Machine-learning estimates, not calculations

[ML-estimated r²SCAN+rVV10] Fm-3m InTe(100) on Pm-3m BaMoO3(100): work of separation (WoS) = 1 J/m^2
[ML-estimated r²SCAN+rVV10] P63/mmc Pr(0001) on Pm-3m CoAl(110): work of separation (WoS) = 2.9 J/m^2
[ML-estimated r²SCAN+rVV10] FeAl₆(100) [Cmcm]/HfSiS(001) [P4/nmm] interface: work of separation (WoS) = 0.8 J/m^2
[ML-estimated r²SCAN+rVV10] Te(101̄0) [P3₁21]/MgI₂(0001) [P3̄m1] interface: work of separation (WoS) = 0.2 J/m^2